Estimates, from a fitted model

For each compound: ML-estimated formation energy [eV/atom]; ML-estimated bulk modulus [GPa]; ML-estimated atomic volume [Å³]; ML-estimated Debye temperature [K]; ML-estimated highest phonon frequency [cm⁻¹]
SiCd2 = 0.02, 63, 21.9, 273, 208
Te3P2 = 0.04, 27.5, 27.5, 176, 326
Mo10O29 = -1.9, 49.5, 12.88, 415, 1009
Ca3Nd2B4O12 = -3.3, 114, 11.97, 490, 1310
Bi2Os = 0.20, 94, 24.4, 185, 172
V2Fe3O9 = -2.0, 117, 11.80, 512, 889
HN3 = 0.43, 9.3, 10.90, 270, 3565
Sc9Ge4 = -0.8, 84, 20.7, 407, 288